Learned estimates of DFT results for possibly hypothetical materials.

I4_1/amd YSi2(103)/R-3m Bi2Te3(0001) interface by ML-r²SCAN+rVV10 with HSE06 band edges (remark: this method failed a lab check) -> n-type Schottky barrier height -0.75 eV